Rough figures, taken from calculations and perturbed at random

monoclinic HfO2, H_i interstitial beside niobium substituting for hafnium
functional: approximate HSE06
+1/0 thermodynamic level (from VBM): 3.77 eV